Formula; Space group; System; Theory; Remark; Result
orthorhombic Ga3Mn3Sr10Se3S16; Cmc21; -; ML-r²SCAN+rVV10; -; effective mass of holes 5.9 m₀
monoclinic BiV4TlTiO14; P21/c; -; ML-r2SCAN; -; direction-averaged coefficient of linear thermal expansion (CLTE) at room temperature 9.4 10⁻⁶/K
MgFeCu2; P-1; (100) surface; ML-r2SCAN; -; surface formation energy 1.38 J/m^2
hexagonal RhNiZr; P63/mmc; -; ML-r2SCAN; -; G-modulus 53 GPa
rhombohedral V3Te2Se2; R-3; -; ML-r2SCAN; -; predicted Eg 0.00 eV
thulium oxysulfide (01-11) [P-3m1]/HZO(101) [P-1] [baddeleyite (-101)]; -; -; ML-r²SCAN+rVV10 with HSE06 band edges; 4f levels left out; valence-band offset (Tm2O2S minus HfZrO4) 1.25 eV
orthorhombic chloryl fluoride (ClO2F); P212121; -; ML-r²SCAN and r²SCAN+rVV10; -; ε(0) 5.11
TaSeO4; Pnma; (011) surface; ML-r²SCAN+U+rVV10; -; ionization potential (IP) 7.27 eV
Cu2As on In2AsP(001); -; -; ML-r²SCAN with HSE06 band edges; this method failed a lab check; electron Schottky barrier 0.01 eV
cubic CuZr3 (111) surface; Pm-3m; -; ML-r2SCAN; -; E_vac − EF 3.94 eV
amorphous Y43Si29Ta28 oxide; -; -; ML-HSE06; a learned potential made the glass; predicted Eg (with band tails) 5.15 eV
triclinic Zn2VO6As; P-1; -; ML-r2SCAN; -; E_form -1.82 eV/atom
orthorhombic Bi2In (112) surface; Cmce; -; ML-r²SCAN+rVV10; -; E_vac − EF 4.11 eV
trigonal Al4La3Ge6; P-3m1; -; ML-r2SCAN; -; ħω_p 3.66 eV
trigonal Cs3Br2Cl; P-3m1; -; ML-r²SCAN+rVV10; -; electron effective mass 0.40 m₀
MgPdF6(21-3-2) [R-3] grown on germanium telluride (11-20) [R3m]; -; -; ML-r²SCAN+rVV10; this method failed a lab check; work of separation per unit area 1.40 J/m^2